These calculated values have been blurred a little, so none is exact

Task: estimate the approximate HSE06 hybrid DFT result for Li on Al's site next to a vacancy of N in wurtzite AlN in P63mc.
Answer: E<sub>b</sub> (> 0 is attractive) for neutral defects 5.73 eV

Q: What does approximate HSE06 hybrid DFT give for an Y<sub>Al</sub>-V<sub>Al</sub> pair in corundum (Al<sub>2</sub>O<sub>3</sub>) (remark: Y_Al–v_Al(+1) can rearrange into a lower defect; the host may rearrange around Y_Al–v_Al(+1); Y_Al–v_Al can rearrange into a lower defect; the host may rearrange around v_Al(+1); v_Al can rearrange into a lower defect)?
A: The E<sub>b</sub> (> 0 is attractive) for Y<sub>Al</sub><sup>×</sup> + V<sub>Al</sub><sup>•</sup> → (Y<sub>Al</sub>–V<sub>Al</sub>)<sup>•</sup> is 1.02 eV.